Neural-network predictions (not calculations):

Ra₃Fe₂GaO₉ (P-3m1) by ML-r²SCAN+U → ρ·λ 38.8 ×10⁻¹⁶ Ω m²
TeWP (P-62m) by ML-r²SCAN → ρ·λ 32.2 ×10⁻¹⁶ Ω m²
ScMn₂NbB₇ (P6/mmm) by ML-r²SCAN → ρ·λ 24.3 ×10⁻¹⁶ Ω m²
NiOsIrPt (P4mm) by ML-r²SCAN → ρ·λ 7.1 ×10⁻¹⁶ Ω m²
CuTiSe2 (R3m) by ML-r²SCAN → ρ·λ 111 ×10⁻¹⁶ Ω m²
Nb₄NiSi (I422) by ML-r²SCAN → ρ·λ 18.5 ×10⁻¹⁶ Ω m²
Ti₂Mo₃Al₅ (C2/m) by ML-r²SCAN → ρ·λ 18.9 ×10⁻¹⁶ Ω m²
Zr₂PtZn (Amm2) by ML-r²SCAN → ρ·λ 14.0 ×10⁻¹⁶ Ω m²
Ca₂AgZn₃Ge₄ (P-4m2) by ML-r²SCAN → ρ·λ 20.1 ×10⁻¹⁶ Ω m²
CaScV₂Au₄ (R-3m) by ML-r²SCAN → ρ·λ 21.1 ×10⁻¹⁶ Ω m²
InGa₇Sn₂ (Cmmm) by ML-r²SCAN → ρ·λ 11.9 ×10⁻¹⁶ Ω m²
Ti₂PaSe (Immm) by ML-r²SCAN → ρ·λ 17.2 ×10⁻¹⁶ Ω m²